Learned estimates of DFT results for known or invented materials (not calculations).

Compound & Symmetry & Functional & Interband contribution to ε2 at 1.5 eV \\
\hline
ZrPd2Al3 & P6/mmm & ML-r2SCAN & 19.4 \\
La₄YMg₁₂In & I-4 & ML-r2SCAN & 29.4 \\
LaMn3N2 & P6/mmm & ML-r2SCAN & 17.7 \\
Sr₄IrPt & P4/mmm & ML-r2SCAN & 21.6 \\